## In3SbRuF9 [P2_1/c]
ML-r2SCAN+rVV10 shifted to the HSE06 gap results
real part of the refractive index for E ∥ c at 589 nm: 2.14

## Cs10La3TlI20 [P2_1/c]
ML-r2SCAN+rVV10 shifted to the HSE06 gap results
real part of the refractive index for E ∥ c at 589 nm: 1.93

## BaCdO3 [C2/m]
ML-r2SCAN+U shifted to the HSE06 gap results
real part of the refractive index for E ∥ c at 589 nm: 2.10

## NaSb5O8 [P-1]
ML-r2SCAN shifted to the HSE06 gap results
real part of the refractive index for E ∥ c at 589 nm: 2.17

## Tl4I3F [Immm]
ML-r2SCAN+rVV10 shifted to the HSE06 gap results
real part of the refractive index for E ∥ c at 589 nm: 2.51

## Ca2MnAs2 [Cmc2_1]
ML-r2SCAN+rVV10 shifted to the HSE06 gap results
real part of the refractive index for E ∥ c at 589 nm: 3.50

## CsLiPtBr6 [P312]
ML-r2SCAN+rVV10 shifted to the HSE06 gap results
real part of the refractive index for E ∥ c at 589 nm: 2.06

## NaAcPH [P4/nmm]
ML-r2SCAN shifted to the HSE06 gap results
real part of the refractive index for E ∥ c at 589 nm: 3.29

## KCaBr3 [R3c]
ML-r2SCAN+rVV10 shifted to the HSE06 gap results
real part of the refractive index for E ∥ c at 589 nm: 1.71

## BaMgS2 [Pnma]
ML-r2SCAN+rVV10 shifted to the HSE06 gap results
real part of the refractive index for E ∥ c at 589 nm: 2.20

## CaMn2V2O8 [I4_1/acd]
ML-r2SCAN+U shifted to the HSE06 gap results
real part of the refractive index for E ∥ c at 589 nm: 2.28

## HAu2ICl2 [P2_1]
ML-r2SCAN+rVV10 shifted to the HSE06 gap results
real part of the refractive index for E ∥ c at 589 nm: 2.64

## CsFe4HSe13O13 [Cc]
ML-r2SCAN+rVV10 shifted to the HSE06 gap results
real part of the refractive index for E ∥ c at 589 nm: 2.41

## Ba2MnSb2 [Cmc2_1]
ML-r2SCAN+rVV10 shifted to the HSE06 gap results
real part of the refractive index for E ∥ c at 589 nm: 3.90

## Na2ZnO2 [Ibam]
ML-r2SCAN shifted to the HSE06 gap with spin–orbit coupling results
real part of the refractive index for E ∥ c at 589 nm: 1.83

## RaZnO2 [Pnma]
ML-r2SCAN shifted to the HSE06 gap results
real part of the refractive index for E ∥ c at 589 nm: 1.99